compound, space group, functional, remark, result
Li3CaAg2O6, P1, ML-r²SCAN, -, static dielectric constant 17.0
amorphous As20In4Se53Te23, -, ML-r2SCAN with HSE06's shift, a learned potential made the glass; this method failed a lab check, predicted Tauc gap 1.05 eV